At the ML-r2SCAN meta-GGA level, monoclinic LiCrZr₂N₄ (Cm, no. 8) shows a largest local moment of 2.29 μ_B.